These calculated values have been blurred a little, so none is exact

Calculations on Sb on Ge's site next to a vacancy of Ge in germanium with approximate HSE06 yield a transition level above valence band (0/-1) of 0.06 eV.

Calculations on S on N's site next to Sc on Al's site in wurtzite AlN with approximate HSE06 yield a binding energy for E_F pinned at mid-gap of 0.12 eV.

Calculations on the nearest-neighbour pair of the F_S substitutional defect and one Ti atom in place of a host Mo atom in molybdenite (MoS2) (P63/mmc) with approximate HSE06 yield a transition level below conduction band (0/-1) of 1.13 eV.

With approximate HSE06, we obtain for N on C's site next to a vacancy of C in 4H-SiC (P63mc) an energy lowering upon pairing, N_C(+1) + v_C(0) → N_C–v_C(+1) of 0.37 eV.

Calculations on substitutional N on the O site next to N at a site normally held by O in α-Al2O3 (R-3c) with approximate HSE06 yield a location of ε(0/-1) above the valence band edge of 3.57 eV.

With approximate HSE06, we obtain for a Ga_i interstitial beside Fe on the Ga site in wurtzite GaN (remark: Fe_Ga–Ga_i(+2) has rearranged away from the named sites) a reaction energy gain for Fe_Ga(0) + Ga_i(+2) → Fe_Ga–Ga_i(+2) of 3.4 eV.

With approximate HSE06, we obtain for the 1NN complex of F substituting for O with Sr at a site normally held by Hf in ferroelectric orthorhombic HfO2 a charge-neutral pair binding energy of 5.13 eV.

With approximate HSE06, we obtain for the first-neighbour pair formed by a single Ca atom replacing Ga and one C atom in place of a host O atom in beta-Ga2O3 (C2/m) (remark: the host may rearrange around C_O–Ca_Ga(+3); C_O–Ca_Ga(+3) may not be converged) a binding energy with the Fermi level at mid-gap of 1.14 eV.